Estimates, from a fitted model

Columns: ML-estimated band gap [eV]; ML-estimated Debye temperature [K]; ML-estimated enthalpy of formation from the elements [eV/atom]; ML-estimated melting point T_m [K]
K₂DyH₅ | 3.95 320 -0.44 997
SiHg3I10 | 2.30 94 -0.34 482
In₁.₅₆Ga₀.₄₄O₃ | 3.23 450 -2.0 2041
SrHg₀.₀₂Sb₂Cd₁.₉₈ | 0.39 200 -0.54 1144
GaBi₀.₁₄As₀.₈₆ | 0.63 300 -0.35 1171
CsCl₀.₀₁F₀.₉₉ | 9.85 170 -2.9 959
Pb₀.₈₅Ge₀.₁₅Se | 0.26 170 -0.46 1163
Gd₀.₈₈Y₀.₁₂H₃ [Fm3̄m] | 2.53 410 -0.62 1325
RbTiV₀.₀₅P₀.₉₅O₅ | 3.19 490 -2.9 1376
RhAgS₂ | 1.09 230 -0.40 1349
KBa2Nb4SbO14 | 3.25 380 -2.8 1515
CdSbTe₂Br | 1.36 150 -0.42 789
CuGa₀.₀₇Sc₀.₉₃Te₂ | 0.64 220 -0.9 1370
EuTe₀.₀₁Se₀.₉₉ | 2.19 230 -2.3 2110
Cs₂HgSe₂Li₄O₂ | 2.38 220 -1.5 1057
Na₅BiAs₄Se₁₂ | 1.51 180 -0.56 701
Sr₂Zn₀.₉₅Ba₀.₀₅N₂ | 1.53 330 -0.66 1444
Si₃S₂Cl₂ | 2.32 250 -0.77 694
SnS0.17Se0.83 | 0.89 190 -0.46 1029
VCoSr₂O₆ | 1.14 450 -2.6 1811
K₃Sb₁.₃B₀.₇Cl₉ | 3.25 170 -1.5 599
K₁.₂Ag₀.₈O | 2.37 210 -1.0 945
Ce₀.₂₈Y₀.₇₂H₃ | 2.04 480 -0.63 1270
Zn₀.₉₉₁₉Cd₀.₀₀₈₁O | 3.19 420 -1.8 2109